Machine-learning estimates, not calculations

a film of I-42d CuInTe2(001) on Pm-3m SrTiO3(100) was studied in surrogate r2SCAN+rVV10, where its work of separation equals 0.45 J/m².
Within surrogate r2SCAN+rVV10, I4/mmm In(110) on Fm-3m LaSb(100) is found to have a work of separation of 0.89 J/m².
Within surrogate r2SCAN+rVV10, a film of C2/c Cu6Sn5(110) on P6_3/mmc Ti(0001) is found to have a work of separation of 3.32 J/m².
a film of Pm-3m VIr3(111) on Pm-3m NbIr3(100) was studied in surrogate r2SCAN+rVV10, where its work of separation equals 5.75 J/m².
Within surrogate r2SCAN+rVV10, a film of C2/m CuAl(001) on R-3m LiCoO2(10-14) (remark: this method failed a lab check: work of separation) is found to have a work of separation of 2.78 J/m².
a film of Pnma GeSe(001) on Pm-3m K3OI(110) was studied in surrogate r2SCAN+rVV10, where its work of separation equals 0.33 J/m².
Within surrogate r2SCAN+rVV10, a film of R-3c Ni3C(10-14) on Pm-3m YbHg(100) is found to have a work of separation of 3.5 J/m².
Pm-3m YPt3(110) on Pm-3m TbZn(110) was studied in surrogate r2SCAN+rVV10, where its work of separation equals 4.2 J/m².
Within surrogate r2SCAN+rVV10, a film of P-6m2 InSe(0001) on Pnma BaCu2S2(100) is found to have a work of separation of 0.54 J/m².
Within surrogate r2SCAN+rVV10, I4/mmm TiAl3(101) on C2/c LuNbO4(110) (remark: this method failed a lab check: work of separation) is found to have a work of separation of 1.36 J/m².
a film of P4/nmm Ta2Se(001) on Pmmn CrSBr(001) was studied in surrogate r2SCAN+rVV10 (remark: this method failed a lab check: work of separation), where its work of separation equals 0.29 J/m².
Within surrogate r2SCAN+rVV10, Pnma CaSc2O4(001) on P42/mmc PtS(110) is found to have a work of separation of 1.35 J/m².